Crystal & Symmetry & Theory & Orientation-averaged linear expansion coefficient α(300 K) [×10⁻⁶ K⁻¹] \\
\hline
FeV$_{4}$Mn$_{6}$Si$_{6}$ & No. 99 & ML-DFT-r2SCAN & 9.8 \\